Within ML-r2SCAN+rVV10, In₂Fe₂O₅ [No. 13] is found to have a Young's modulus of 135 GPa. HfGa2 [I4/mcm] was studied in ML-r²SCAN, where its wavelength (dip in reflectance) equals 582 nm. Y₃BC₃ [No. 63] was studied in ML-r²SCAN, where its resistivity times mean free path along best axis equals 77 ×10⁻¹⁶ Ω m². YCaSb [No. 139] was studied in ML-r2SCAN+rVV10, where its absorption of a small sphere in water (700 to 1350 nm) equals 9.3 μm²/μm³.